Estimated by a model fitted to DFT

monoclinic HfO2, F on the O sublattice immediately neighbouring Cd at a site normally held by Hf by surrogate HSE06 (remark: shallow levels aren't counted) -> ε(0/-1) referenced to the valence band edge 0.88 eV
diamond cubic Si, Cu_i interstitial beside a vacant silicon site by ML-predicted HSE06 -> charge-neutral pair binding energy 2.01 eV
beta-Ga2O3, F on O's site next to Mo on Ga's site by surrogate HSE06 -> binding energy (positive if they attract) (F_O(+1) + Mo_Ga(0) → F_O–Mo_Ga(+1)) 0.07 eV
wurtzite ZnO, N on the O sublattice with S on the O sublattice as its nearest neighbour by ML-estimated HSE06 -> binding energy (attraction positive) for N_O(-1) + S_O(0) → N_O–S_O(-1) -0.02 eV
zinc-blende GaAs [F-43m], F_As-Y_Ga complex by estimated HSE06 -> Fermi-level-dependent binding energy at mid-gap 1.01 eV
monoclinic ZrO2 [P21/c], complex of Hf at a Zr site and substitutional Mo on the Zr sublattice by ML-predicted HSE06 (remark: shallow levels aren't counted) -> thermodynamic charge transition level (+1/0) from the valence band 3.25 eV
sapphire (Al2O3), calcium in place of one aluminum atom paired with niobium substituting for aluminum by ML-predicted HSE06 -> binding energy (positive if they attract) (Ca_Al(-1) + Nb_Al(0) → Ca_Al–Nb_Al(-1)) 0.21 eV
quartz-type GeO2, titanium atom occupying a germanium site next to a Mn_i interstitial by surrogate HSE06 -> energy released by the reaction Ti_Ge(0) + Mn_i(0) → Ti_Ge–Mn_i(0) 0.37 eV
low quartz (SiO2), first-neighbour pair formed by substitutional Br on the O site and Li on the Si sublattice by surrogate HSE06 (remark: shallow levels aren't counted) -> +1/0 level relative to the VBM 1.55 eV
4H-SiC, B_C-Co_i complex by surrogate HSE06 -> energy released by the reaction B_C(-1) + Co_i(+1) → B_C–Co_i(0) 1.09 eV
wurtzite GaN [P63mc], 1NN complex of one Mo atom in place of a host Ga atom with Al substituting for Ga by ML-estimated HSE06 -> stabilization energy of the pair in Al_Ga(0) + Mo_Ga(+3) → Al_Ga–Mo_Ga(+3) -0.16 eV
rutile (TiO2), F on O's site next to N on O's site by surrogate HSE06 -> complex binding energy for total charge +6 0.01 eV